# A fitted model's guesses for possibly hypothetical materials

Y₅Ru₂Rh (I4/mcm)
functional: ML-r2SCAN, quasi-harmonic to first order
mean linear thermal expansion coefficient at 300 K from r2SCAN: 11 ppm/K

PbThN(101) surface (P4/nmm)
functional: ML-r²SCAN
γ_surf: 0.8 J/m2